Values estimated by a neural network for materials that may not exist:

Task: estimate the ML-HSE result for the (100) face of Al2 Ba2 Be1 N4 in C2/c (from the bulk band edges).
Answer: ionization energy 2.06 eV

Task: estimate the ML-r2SCAN+rVV10 with HSE06 band edges result for N on S's site in CdZnSeS in Pna21 (remark: further charges may be stable).
Answer: transition level above valence band (0/-1) 0.31 eV